| crystal | symmetry | functional | result |
|---|---|---|---|
| Ag₂MnCO₂F₅ | P1̄ | ML-hybrid DFT (HSE06) | electronic contribution to the dielectric constant 2.80 |
| GdVO3 | Pc | ML-hybrid DFT (HSE06) | electronic contribution to the dielectric constant 5.04 |
| NaSr2ReO6 | I4/m | ML-hybrid DFT (HSE06) | electronic contribution to the dielectric constant 3.83 |
| Mg₂SiTe₄ | Ama2 | ML-DFT (r2SCAN) | electronic contribution to the dielectric constant from r2SCAN 6.20 |
| Sr2CaMg3Se2S4O18 | Cc | ML-DFT (r2SCAN) | electronic contribution to the dielectric constant from r2SCAN 2.82 |
| MnScAlSe₄ | Imma | ML-hybrid DFT (HSE06) | electronic contribution to the dielectric constant 6.97 |
| SrCdS2 | Pnma | ML-hybrid DFT (HSE06) | electronic contribution to the dielectric constant 5.21 |
| Sn(SeO₃)₂ | P2₁/c | ML-DFT (r2SCAN) | electronic contribution to the dielectric constant from r2SCAN 3.38 |